# Approximate values from a learned model for known or invented materials

ML-DFT-r2SCAN run on HfPt3 on BP(110) finished: interface energy = 1.93 J/m²